crystal & symmetry & system & theory & remark & result \\
\hline
orthorhombic perovskite-type LaGaO₃(010)/Pb(111) interface & - & - & ML-r2SCAN+rVV10 & this method failed a lab check & work of separation 1.42 J/m² \\
Ni₃P₂O₈ & Cmce & V_O[0], under oxygen-rich conditions & ML-r2SCAN+U & - & formation energy 4.90 eV \\
glassy silicon yttrium lanthanum oxide (Si0.49Y0.38La0.13O1.745) & - & - & ML-DFT (r2SCAN) & a learned potential made the glass & formation energy -3.39 eV/atom \\
Ir₂MnCa₂ & C2/c & - & ML-DFT (r2SCAN) & - & formation energy -0.47 eV per atom \\